# A fitted model's guesses for possibly hypothetical materials (not calculations)

formula; symmetry; method; result
Ba2Bi2MgRuO8; P-1; ML-HSE06 hybrid DFT; predicted band-gap energy 1.84 eV
triclinic SnIn5Al6YO20; P-1; ML-r2SCAN meta-GGA; shear modulus of elasticity 89 GPa
Ta2Co2GaSb; Pmc21; ML-r²SCAN+rVV10; predicted band-gap energy 0.00 eV
trigonal AlCo2Fe6; P-3m1; ML-r2SCAN meta-GGA; predicted band-gap energy 0.00 eV